ML-r²SCAN gives an amorphous SiO2/HfO2 stack with an oxide layer whose cations are 75% strontium and 25% barium (remark: a learned potential made the glass; this method failed a lab check; the HfO2 is largely crystalline) a ΔV_th of -1.231 V.
ML-r²SCAN predicts that an amorphous SiO2/HfO2 stack with an oxide layer whose cations are 50% vanadium and 50% tin (remark: a learned potential made the glass; this method failed a lab check; the HfO2 is largely crystalline) has a ΔV_th of -0.136 V.
ML-r²SCAN predicts that an amorphous SiO2/HfO2 stack with an oxide layer whose cations are 50% niobium and 50% thallium (remark: a learned potential made the glass; this method failed a lab check; the HfO2 is largely crystalline) has a ΔV_th of -0.640 V.
ML-r²SCAN predicts that amorphous SiO2/HfO2 with an oxide layer of 75% Yb and 25% Y (remark: a learned potential made the glass; this method failed a lab check; the HfO2 is largely crystalline) has a ΔV_th of -0.297 V.
ML-r²SCAN gives an amorphous SiO2/HfO2 stack with an oxide layer whose cations are 75% tantalum and 25% scandium (remark: a learned potential made the glass; this method failed a lab check; the HfO2 is largely crystalline) a ΔV_th of -0.119 V.
ML-r²SCAN predicts that an amorphous SiO2/HfO2 stack with an oxide layer whose cations are 75% zirconium and 25% lithium (remark: a learned potential made the glass; this method failed a lab check; the HfO2 is largely crystalline) has a ΔV_th of -0.362 V.
ML-r²SCAN predicts that an amorphous SiO2/HfO2 stack with an oxide layer whose cations are 75% neodymium and 25% germanium (remark: a learned potential made the glass; this method failed a lab check; the HfO2 is largely crystalline) has a ΔV_th of -0.460 V.
ML-r²SCAN predicts that an amorphous SiO2/HfO2 stack with an oxide layer whose cations are 75% neodymium and 25% yttrium (remark: a learned potential made the glass; this method failed a lab check; the HfO2 is largely crystalline) has a ΔV_th of -0.545 V.